Neural-network predictions for real and hypothetical materials (not first-principles results):

Formula; Space group; Functional; Result
HgBe7Se8; F-43m, No. 216; ML-r²SCAN+rVV10; mean atomic volume 18 Å^3/atom
Ti4Mn5; C2/m, No. 12; ML-DFT-r2SCAN; product of resistivity and mean free path 18 ×10⁻¹⁶ Ω m²
CaTiO3(001) [Pnma]/SiB3(010) [Imma]; -; ML-r²SCAN+rVV10; dipole potential step across the interface -1.6 eV
Sc3Ti12Ge6B4; Pmmn; ML-DFT-r2SCAN; unscreened intraband plasma energy 2.1 eV